ML-r2SCAN predicts that the (110) surface of BiNiZn4 (F-43m) has a γ_surf of 0.54 J/m².
ML-r2SCAN+rVV10 predicts that the (10-11) surface of CaAl3 (P63/mmc) has a γ_surf of 1.04 J/m².
ML-r2SCAN predicts that a (100)-oriented surface of tetragonal Al₂ScTi (P4/mmm) has a γ_surf of 1.66 J/m².
ML-r2SCAN gives a (110)-oriented surface of orthorhombic BrFO₂ (P2₁2₁2₁) a γ_surf of 0.14 J/m².
ML-r2SCAN+rVV10 gives a (100)-oriented surface of monoclinic ordered HfIn₀.₅Ga₀.₅CuS₃ (P2₁/m) a γ_surf of 0.22 J/m².
ML-r2SCAN predicts that a (112)-oriented surface of orthorhombic C₂In₂Si (Immm) has a γ_surf of 0.67 J/m².
ML-r2SCAN gives a (110)-oriented surface of cubic Ba₄IrO₁₂Sn₂Ti (Fm3̄m) a γ_surf of 1.35 J/m².
ML-r2SCAN gives a (0001)-oriented surface of rhombohedral BiCs₄La₃S₆Se₂ (R3̄m) a γ_surf of 0.30 J/m².
ML-r2SCAN predicts that a (0001)-oriented surface of trigonal CaGe₄In₃ (P3) has a γ_surf of 0.54 J/m².
ML-r2SCAN predicts that a (001)-oriented surface of orthorhombic B₂NaTc (Pnma) has a γ_surf of 0.80 J/m².
ML-r2SCAN predicts that a (011̄5)-oriented surface of rhombohedral BaLaPt₂ (R3̄m) has a γ_surf of 0.66 J/m².
ML-r2SCAN predicts that a (100)-oriented surface of cubic AgO₃Os (F4̄3m) has a γ_surf of 1.07 J/m².
ML-r2SCAN predicts that a (210)-oriented surface of tetragonal Sb₄Se (P4̄2₁c) has a γ_surf of 0.25 J/m².
ML-r2SCAN gives a (211)-oriented surface of cubic IrRhSnZn (F4̄3m) a γ_surf of 1.35 J/m².
ML-r2SCAN predicts that a (101̄1)-oriented surface of trigonal LiS₂V (P3̄m1) has a γ_surf of 0.61 J/m².
ML-r2SCAN gives a (001)-oriented surface of tetragonal LaNPRu (P4/nmm) a γ_surf of 1.11 J/m².